# Learned estimates of DFT results for real and hypothetical materials (not calculations)

ML-r2SCAN meta-GGA run on MoSi2 on O-terminated diamond(110) finished: interface energy = -1.75 J m-2
ML-r2SCAN meta-GGA run on CrB2 on InGaAs2(001) finished: interface energy = 1.82 J m-2